ML-DFT-r2SCAN predicts that GaCu4PdPt2 [R3] has a plasma frequency of 5.01 eV.

ML-r2SCAN+rVV10 gives orthorhombic Ag2SbSe3 [Cmc21] a plasma frequency of 1.72 eV.

ML-DFT-r2SCAN predicts that tetragonal RhRu7Ir2Cr6 [P4/mmm] has a plasma frequency of 5.16 eV.

ML-DFT-r2SCAN gives La2Mg14Ga12Co [Pc] a plasma frequency of 2.71 eV.

ML-DFT-r2SCAN predicts that monoclinic Ac8C3Sb2 [C2/m] has a plasma frequency of 1.63 eV.

ML-DFT-r2SCAN gives orthorhombic Th4V3SnAs6Ru11 [Pmmm] a plasma frequency of 2.23 eV.

ML-DFT-r2SCAN predicts that cubic AgCuMgSc [F-43m] has a plasma frequency of 5.78 eV.

ML-DFT-r2SCAN predicts that orthorhombic Pt18Co9Ga5Mn6Ti4 [Cmmm] has a plasma frequency of 3.02 eV.

ML-DFT-r2SCAN gives monoclinic CuMnDyGe2 [Cc] a plasma frequency of 2.60 eV.

ML-DFT-r2SCAN gives tetragonal RhVNb2 [P4/mmm] a plasma frequency of 4.75 eV.

ML-DFT-r2SCAN predicts that hexagonal Ru2Ta4Mg12Ho15 [P-6m2] has a plasma frequency of 1.77 eV.

ML-DFT-r2SCAN predicts that hexagonal NiAl4TiZr2 [P63/mmc] has a plasma frequency of 2.44 eV.

ML-DFT-r2SCAN predicts that orthorhombic Ga5Ru6Mo [Cmmm] has a plasma frequency of 3.91 eV.

ML-DFT-r2SCAN gives monoclinic Nb2Ti3B4 [P21/c] a plasma frequency of 3.39 eV.

ML-DFT-r2SCAN gives orthorhombic Ga3Ag4Ti [Cmcm] a plasma frequency of 3.76 eV.

ML-DFT-r2SCAN predicts that orthorhombic ordered Ba0.4Sr0.1Ca0.5 [Cmce] has a plasma frequency of 1.55 eV.

ML-DFT-r2SCAN gives EuNbZn3Cd2O8 [P63mc] a plasma frequency of 0.45 eV.

ML-DFT-r2SCAN gives monoclinic Pd4RhNi [C2/m] a plasma frequency of 5.53 eV.

ML-DFT-r2SCAN predicts that orthorhombic Pd3Ag7Ni2Ti2Ta2 [Fmm2] has a plasma frequency of 3.09 eV.

ML-DFT-r2SCAN predicts that hexagonal Au5Ru [P6/mmm] has a plasma frequency of 4.65 eV.

ML-DFT-r2SCAN predicts that SrHfPd2Sb2 [P-3m1] has a plasma frequency of 2.09 eV.

ML-DFT-r2SCAN gives LaZn2Al5 [Immm] a plasma frequency of 5.21 eV.

ML-DFT-r2SCAN predicts that Ca2MgAg3 [P63/mmc] has a plasma frequency of 4.76 eV.

ML-DFT-r2SCAN predicts that tetragonal PtOAuIn [I-4m2] has a plasma frequency of 3.26 eV.